Machine-learning estimates, not calculations

- cubic Rb₂O(110) covered by bcc Mo(110): estimated r²SCAN+rVV10 (remark: this method failed a lab check: work of separation) work of separation 1.17 J/m²
- Pm-3m Ni3Si(111) on R-3m GeSb2Te4(0001): estimated r²SCAN+rVV10 (remark: this method failed a lab check: work of separation) work of separation 1.32 J/m²
- rhombohedral KErTe₂(11-20) covered by ZrSi2-type HfGe₂(010): estimated r²SCAN+rVV10 (remark: this method failed a lab check: work of separation) work of separation 0.96 J/m²
- film of Al(001) on M′-fergusonite-structured YTaO₄(010): estimated r²SCAN+rVV10 (remark: this method failed a lab check: a work of adhesion's change between two substrates) work of separation 0.67 J/m²
- rock-salt NdSb(100) covered by cubic V₃Sn(100): estimated r²SCAN+rVV10 work of separation 1.85 J/m²
- hexagonal LaZn₅(0001) covered by hexagonal HfB₂(0001): estimated r²SCAN+rVV10 work of separation 4.4 J/m²
- cubic Lu₂O₃(110) covered by hexagonal Ti₅Si₃(10-10): estimated r²SCAN+rVV10 (remark: this method failed a lab check: work of separation) work of separation 2.31 J/m²
- MAX-phase V₂GaC(0001) covered by tetragonal WSi₂(110): estimated r²SCAN+rVV10 work of separation 5.28 J/m²